monoclinic Ca₃Ga₂Te₆ in C2/m, V_Te (q = 0) center, tellurium-rich environment; ML-DFT (r2SCAN); formation enthalpy: 1.6 eV
trigonal LaMo₂N₃ in P-3m1, V_N (q = 0) center, nitrogen-rich environment; ML-DFT (r2SCAN); formation enthalpy: 1.4 eV
tetragonal MgGeAg₂Te₄ in I-4, V_Te (q = 0) center, tellurium-rich environment; ML-r2SCAN+rVV10; formation enthalpy: 1.8 eV
RbAgTe in Pmma, neutral Ag vacancy, Ag-rich; ML-r2SCAN+rVV10; formation enthalpy: 0.6 eV
rhombohedral Bi₂CoS₄ in R-3m, V_S (q = 0) center, sulfur-rich environment; ML-HSE06+D3; formation enthalpy: 1.6 eV
Sr2RuNbO6 in I4/m, neutral O vacancy, O-rich; ML-DFT (r2SCAN); formation enthalpy: 4.8 eV
monoclinic BaYAuTeSe₂ in C2/m, V_Ba (q = 0) center, barium-rich environment; ML-r2SCAN+rVV10; formation enthalpy: 5.3 eV
Ca3LaS4 in Cmmm, neutral Ca vacancy, Ca-rich; ML-DFT (r2SCAN); formation enthalpy: 2.5 eV